Surrogate-model predictions for materials that may not exist:

Calculations on ScNi3Y4O12 (#2) with ML-r2SCAN+U yield a bulk modulus B_0 of 184 GPa.
With ML-r2SCAN+U and HSE06, we obtain for RuCdF6 (#148) an electronic part of the relative permittivity (ε_el) of 2.53.